Estimates from a network trained on simulations for materials that may not exist (not simulated directly)

[ML-DFT (r2SCAN)] rhombohedral ScRh₄Sn₂ in R3̄m, neutral V_Sn center, Sn-rich: energy of formation = 3.4 eV
[ML-r²SCAN with HSE06 band edges] Hf₃Rh₅ on GaN (0001̄) (remark: this method failed a lab check): Schottky barrier Φ_n = 1.1 eV
[ML-DFT (r2SCAN)] amorphous Ta63Si31Al6 oxide (remark: a learned potential made the glass): predicted E_g including tail states = 3.8 eV
[ML-DFT (r2SCAN)] rhombohedral LaTl₂B in R3̄m, (101̄1)-oriented surface: surface energy σ = 0.6 J/m2
[ML-r²SCAN+rVV10 with HSE06 band edges] Fm3̄m Rb₂Se (110) with a C2/c Pd₅B₂ (100) overlayer (remark: this method failed a lab check): Schottky barrier Φ_n = 0.8 eV
[ML-r²SCAN+rVV10] Im-3m Na(100) on Pnnm Ti2Se(100) (remark: this method failed a lab check): work of separation W_sep = 0.9 J/m2
[ML-DFT (r2SCAN)] PdSb₂ on AlGaAs₂ (001): interface energy = 1.0 J/m2
[ML-r²SCAN+rVV10] melt-quenched amorphous Te₀.₇₇Sb₀.₁₉Ge₀.₀₄ (remark: a learned potential made the glass): energy of formation from the elements = 0.1 eV atom⁻¹
[ML-DFT (r2SCAN)] melt-quenched amorphous Ti₀.₆₈Hf₀.₁₇Al₀.₁₅Ox (remark: a learned potential made the glass): low-frequency dielectric constant = 24
[an ML model of the study of adsorption in HSE06+D4 (starting from r²SCAN+rVV10's structures)] orthorhombic Nd₂MnGa₆ in Cmmm, (001)-oriented surface: HSE06-D4 E_ad of S = -2.4 eV
[ML-r²SCAN+U] monoclinic GdV(PO₄)₂ in C2: G-modulus = 54 GPa
[ML-r²SCAN with HSE06 band edges] Li2Ge6O13 in C2/m, interstitial H (remark: further charges may be stable): (+/0) CTL above the VBM = 4.4 eV